Crystal  Space group  Functional  Remark  Highest-frequency Γ mode without LO–TO splitting [cm-1]
tetragonal HfZr₇O₁₆  I4̄m2  ML-PBEsol+U  without LO-TO splitting  692
SnSeS  R3m  ML-r²SCAN  without LO-TO splitting  307
triclinic MgMnV₄O₁₂  P1  ML-r²SCAN+U  without LO-TO splitting  980
orthorhombic AgLaF₄  Cmcm  ML-r²SCAN+U  without LO-TO splitting  439
triclinic Ir₄O₇  P1̄  ML-r²SCAN+U  without LO-TO splitting  722
orthorhombic Li₂InPO₄  Pmn2₁  ML-r²SCAN+U  without LO-TO splitting  1048
monoclinic Cu₅AlSi  Cm  ML-r²SCAN  without LO-TO splitting  358
monoclinic SrV(AsO₄)₂  C2/m  ML-r²SCAN  without LO-TO splitting  947
triclinic Ca₇Mg₁₄Mn₇Ge₅S₃₄  P1̄  ML-r²SCAN  without LO-TO splitting  369
Sr3F7  C2/m  ML-r²SCAN  without LO-TO splitting  363
K9Na6Ag5S10  R-3c  ML-r²SCAN+rVV10  without LO-TO splitting  331
monoclinic Mg₃Ti₄Zn₃Mo₂O₁₈  C2  ML-r²SCAN+U  without LO-TO splitting  742
rhombohedral Gd₂MgO₂Se₂  R3̄m  ML-r²SCAN  without LO-TO splitting  513
orthorhombic Ba₂CuO₃  Immm  ML-r²SCAN+U  without LO-TO splitting  457
triclinic K₃BaCa₂Re₃O₁₅  P1̄  ML-r²SCAN  without LO-TO splitting  928
tetragonal MnSb₄O₆Cl₂  I4/m  ML-r²SCAN+U  without LO-TO splitting  709
trigonal Hg₅TeSe₄  P3m1  ML-r²SCAN+rVV10  without LO-TO splitting  180
triclinic Rb₂BaGeTe₄  P1  ML-r²SCAN+rVV10  without LO-TO splitting  217
monoclinic LaCrS₄  P2₁/c  ML-r²SCAN+U  without LO-TO splitting  474
orthorhombic HoCuS₂  Pnma  ML-r²SCAN  without LO-TO splitting  368
tetragonal Hf₅Bi₄Ir₅C₆  I4/mmm  ML-r²SCAN  without LO-TO splitting  980
hexagonal K₂TlVO₄  P6₃/mmc  ML-r²SCAN  without LO-TO splitting  905
rhombohedral Li₈OBr₃Cl₃  R3̄m  ML-r²SCAN  without LO-TO splitting  500
monoclinic KNa₃Ga₄Te₈  P2₁  ML-r²SCAN+rVV10  without LO-TO splitting  241